formula  functional  VBM of GaN relative to NaCl [eV]
GaN(110) [F-43m]/NaCl(100) [Fm-3m] interface, lattice match 2  ML-r2SCAN+rVV10 with HSE06 band edges  2.13